Approximate values from a learned model for known or invented materials:

When P-3m1 CaZn2P2(0001) on P-3m1 TiS2(0001) is calculated with ML-r2SCAN+rVV10 (remark: this method failed a lab check), the interface separation energy is 0.59 J/m².

We ran ML-r2SCAN+rVV10 on hexagonal NbN (10$\bar{1}$0) on a CdGeAs$_{2}$ (101) substrate (remark: this method failed a lab check) and found that its interface separation energy is 0.68 J/m².

When ZnF$_{2}$ (110) on a Bi$_{2}$Se$_{3}$O$_{10}$ (100) substrate, fit 3 is calculated with ML-r2SCAN+rVV10 (remark: this method failed a lab check), the interface separation energy is 0.68 J/m².

When PdTe (10$\bar{1}$0) on a VFeSb (110) substrate, fit 2 is calculated with ML-r2SCAN+rVV10 (remark: this method failed a lab check), the interface separation energy is 1.87 J/m².